Q: What does ML-r2SCAN+rVV10 with HSE06 band edges give for Tb on Cd's site in CdInAsS (R3m) (remark: further charges may be stable; 4f levels left out)?
A: The ε(+1/0) − E_v is 0.89 eV.